ML estimates (not simulated directly)

ML-r2SCAN+rVV10 predicts that amorphous HfO2–Nb2O5–La2O3 (68.4 mol% HfO2, 16.4 mol% Nb2O5, 15.1 mol% La2O3) (remark: a learned potential made the glass) has a Young's modulus of 110 GPa.